Within ML-r2SCAN, Ta3MnZn2C [R3m] is found to have an interband ε2 (0.5 eV) of 51.
MoNi2B4 [Immm] was studied in ML-r2SCAN, where its interband ε2 (0.5 eV) equals 44.
Within ML-r2SCAN, AgYbGe [P-62m] is found to have an interband ε2 (0.5 eV) of 44.
Within ML-r2SCAN, CuIrPt [Imm2] is found to have an interband ε2 (0.5 eV) of 126.
Within ML-r2SCAN, Pd₂IrMg₃Y₃ [P-62m] is found to have an interband ε2 (0.5 eV) of 85.
SrMgGa2Ag [I-4m2] was studied in ML-r2SCAN, where its interband ε2 (0.5 eV) equals 42.
Al₂Rh₂Tm [I4/mmm] was studied in ML-r2SCAN, where its interband ε2 (0.5 eV) equals 53.
Within ML-r2SCAN, GaIn₁₄Pt [Cmmm] is found to have an interband ε2 (0.5 eV) of 187.
Y2AgAl9 [P4/mmm] was studied in ML-r2SCAN, where its interband ε2 (0.5 eV) equals 75.
Y2Pd3SiGe4 [P-4m2] was studied in ML-r2SCAN, where its interband ε2 (0.5 eV) equals 64.
TiGaSb [Fddd] was studied in ML-r2SCAN, where its interband ε2 (0.5 eV) equals 43.
Ni3Au2Al2 [R-3m] was studied in ML-r2SCAN, where its interband ε2 (0.5 eV) equals 61.
Within ML-r2SCAN, RuMoNb₄ [P4/mmm] is found to have an interband ε2 (0.5 eV) of 78.
HfFe₂Sr₃O₉ [P-4m2] was studied in ML-r2SCAN+U, where its interband ε2 (0.5 eV) equals 7.
CuBaS₂ [P4/nmm] was studied in ML-r2SCAN+rVV10, where its interband ε2 (0.5 eV) equals 6.
Within ML-r2SCAN, ScGaMg₁₄ [Amm2] is found to have an interband ε2 (0.5 eV) of 172.